{"compound": "NaZr2(SbO4)3", "space_group": "R-3c", "method": "ML-r2SCAN", "effective mass of conduction electrons within the a–b plane [mₑ]": 0.52}
{"compound": "CrTl6F12", "space_group": "R-3, #148", "method": "ML-r2SCAN", "effective mass of conduction electrons within the a–b plane [mₑ]": 15.6}
{"compound": "SrSeHI", "space_group": "P6_3mc, #186", "method": "ML-r2SCAN+rVV10", "effective mass of conduction electrons within the a–b plane [mₑ]": 0.53}
{"compound": "BiCuYBaO5", "space_group": "P4/nmm, #129", "method": "ML-r2SCAN+U", "effective mass of conduction electrons within the a–b plane [mₑ]": 0.59}